These calculated values have been blurred a little, so none is exact

m-hafnia, H interstitial defect adjacent to a Mg-for-Hf substitution | approximate HSE06 hybrid DFT (remark: the host may rearrange around Mg_Hf–H_i(+1)) | trap level E_t − E_v (+1/-1) 0.98 eV
monoclinic zirconium dioxide [P21/c, monoclinic], vacant O site adjacent to a N-for-O substitution | approximate HSE06 hybrid DFT | trap level E_t − E_v (+4/+1) 1.07 eV
bixbyite yttria, Zr-for-Y substitution adjacent to a Ca-for-Y substitution | approximate HSE06 hybrid DFT | trap level E_t − E_v (+1/0) 0.57 eV
alpha-aluminum oxide [R-3c, rhombohedral], Ge-for-Al substitution adjacent to a C-for-Al substitution | approximate HSE06 hybrid DFT (remark: C_Al–Ge_Al(-3) has rearranged away from the named sites; the host may rearrange around C_Al–Ge_Al(-3); C_Al–Ge_Al(-4) can rearrange into a lower defect; C_Al–Ge_Al(-4) has rearranged away from the named sites; the host may rearrange around C_Al–Ge_Al(-4); C_Al–Ge_Al(-4) may not be converged) | trap level E_t − E_v (-3/-4) 7.23 eV